Approximate values from a learned model for known or invented materials (not simulated directly)

| formula | symmetry | case | functional | remark | result |
|---|---|---|---|---|---|
| SrSnO3/KTaO3 on LaAl0.5Y0.5O3(001) | - | - | an ML model of a dielectric-dependent hybrid with spin–orbit coupling | this method failed a lab check | Ev(SrSnO3) - Ev(KTaO3) -0.47 eV |
| amorphous 61.1ZrO2–33.7SiO2–5.3Al2O3 (mol%) | - | - | ML-r2SCAN+rVV10 | a learned potential made the glass | Young's modulus of elasticity 109 GPa |
| Ti3AlC2 on CdSe(0001) | - | - | ML-r²SCAN | - | γ_int -1.68 J m-2 |
| Ge4CoAg3 | P4/mmm | - | ML-r²SCAN | - | plasma energy ħω_p 5.40 eV |
| niobium monoboride (111)/scandium trialuminide (111) interface | - | - | ML-r2SCAN+rVV10 | this method failed a lab check | W_sep 3.31 J m-2 |
| ZnBa2AsN | P2_1/m | - | ML-r2SCAN and r2SCAN+rVV10 | - | total (electronic + ionic) dielectric constant 21.8 |
| La4SiPt3O14 | P2_1/c | - | ML-r²SCAN | without LO-TO splitting | top zone-centre optical mode 783 1/cm |
| MoAl2BO6 | Pnma | - | ML-r2SCAN+U | without LO-TO splitting | top zone-centre optical mode 1067 1/cm |
| Bi6Mg8Ra9Sb12 | Imma | (211) surface | ML-r2SCAN+rVV10 | - | γ_surf 0.60 J m-2 |
| dinickel boride (112)/silver(111) interface | - | - | ML-r2SCAN+rVV10 | this method failed a lab check | W_sep 2.66 J m-2 |
| Hf2WZn | Fm-3m | (111) surface | ML-r²SCAN | - | γ_surf 2.19 J m-2 |
| zinc selenide (001)–TiIr interface | - | - | ML-r2SCAN with HSE06 band edges | this method failed a lab check | φBn 1.05 eV |
| monolayer zirconium nitride chloride in contact with tantalum diselenide | - | - | ML-r2SCAN+rVV10 with HSE06 band edges | this method failed a lab check | φBn 0.99 eV |
| YTl3O6 | Ia-3 | O migration by the vacancy mechanism, charge: -2, path: the easiest | ML-HSE06 on a learned potential's paths | - | migration barrier 0.65 eV |
| AlLa4Pt5 | P4/mmm | - | ML-r²SCAN | - | estimated band-gap energy 0.00 eV |
| TlFeI3 | Pnma | - | ML-HSE | - | clamped-ion dielectric permittivity ε(∞) 5.67 |